Surrogate-model predictions

ML-predicted DFT (r2SCAN) gives In migration by the interstitial mechanism in SiC (F-43m) (3C, charge +3) a migration barrier of 3.46 eV.